Estimates for ideal, clean interfaces

We ran ML-r2SCAN+rVV10 on I4/mmm WSi2(001) on Fm-3m HoTe(100) and found that its work of separation is 1.8 J/m².
We ran ML-r2SCAN+rVV10 on P4/mmm FeNi(001) on P213 FeSi(110) (remark: this method failed a lab check: work of separation) and found that its work of separation is 4.2 J/m².
We ran ML-r2SCAN+rVV10 on L10 NbIr(100) on rhombohedral Sr₂NBr(0001) (remark: this method failed a lab check: work of separation) and found that its work of separation is 0.8 J/m².
We ran ML-r2SCAN+rVV10 on ZrSi2-type HfGe₂(010) on β-W(110) and found that its work of separation is 4.3 J/m².